## Cu2ZnGeTe4 (100)/V2MoO8 (010) heterostructure
ML-r2SCAN+rVV10 with HSE06 band edges results
barrier height for holes going from Cu2ZnGeTe4 to V2MoO8: 1.74 eV

## barium ditelluride (112)/hexagonal cadmium sulfide (11-20) heterostructure
ML-r2SCAN+rVV10 with HSE06 band edges results
barrier height for holes going from BaTe2 to CdS: 1.61 eV

## monoclinic gallium oxide (100)/BaHfN2 (001) heterostructure, coincidence cell 2
ML-r2SCAN+rVV10 with HSE06 band edges results
barrier height for holes going from Ga2O3 to BaHfN2: -3.51 eV

## ceria (111)/Ga4C (010) (Cm) heterostructure
ML-r2SCAN+rVV10 with HSE06 band edges results
barrier height for holes going from CeO2 to Ga4C: -2.45 eV

## P21/c XeF4(11-1) on Pbam Ca2SnO4(010), fit 2
ML-r2SCAN+rVV10 with HSE06 band edges results
barrier height for holes going from XeF4 to Ca2SnO4: -0.62 eV

## BaMg2Sb2 (0001)/6H silicon carbide (0001)B heterostructure
ML-r2SCAN+rVV10 with HSE06 band edges results
barrier height for holes going from BaMg2Sb2 to SiC: 0.83 eV

## Mg4Nb2O9 (0001)/trigonal silica (10-10) heterostructure
ML-r2SCAN+rVV10 with HSE06 band edges results
barrier height for holes going from Mg4Nb2O9 to SiO2: 0.32 eV

## titanium trisulfide (001)/strontium titanate (100) heterostructure, coincidence cell 2
ML-r2SCAN+rVV10 with HSE06 band edges results
barrier height for holes going from TiS3 to SrTiO3: 0.59 eV